Estimates for ideal, clean interfaces

At the ML-predicted r²SCAN+rVV10 level, a hexagonal Ti₅Si₃(101̄0)/monoclinic MgWO₄(110) stack (remark: this method failed a lab check: work of separation) shows a work of separation of 2.8 J/m².
At the ML-predicted r²SCAN+rVV10 level, I-42d CuGaS2(101) on F-43m AlAs(110) shows a work of separation of 1 J/m².
At the ML-predicted r²SCAN+rVV10 level, a tetragonal Y₂BiO₂(001)/cubic KCl(100) stack (remark: this method failed a lab check: work of separation) shows a work of separation of 0.3 J/m².
At the ML-predicted r²SCAN+rVV10 level, a C40 TaGe₂(0001)/orthorhombic BaCu₂Se₂(101) stack (remark: this method failed a lab check: work of separation) shows a work of separation of 1.5 J/m².
According to ML-predicted r²SCAN+rVV10, a tetragonal MnIr(110)/hexagonal LaZn₅(101̄0) stack has a work of separation of 3.6 J/m².
According to ML-predicted r²SCAN+rVV10, Fm-3m Au(110) on P42/mnm IrO2(110) has a work of separation of 1.6 J/m².
According to ML-predicted r²SCAN+rVV10, a tetragonal Ba₂Nb₅O₉(001)/rock-salt CdO(100) stack (remark: this method failed a lab check: work of separation) has a work of separation of 1.4 J/m².
At the ML-predicted r²SCAN+rVV10 level, a tetragonal WSi₂(001)/orthorhombic RuAs₂(101) stack (remark: this method failed a lab check: work of separation) shows a work of separation of 3.2 J/m².